Estimates from a network trained on simulations for possibly hypothetical materials (not first-principles results):

Task: estimate the ML-r2SCAN result for TbAl3 [P63/mmc].
Answer: permittivity at 633 nm (ε2) 30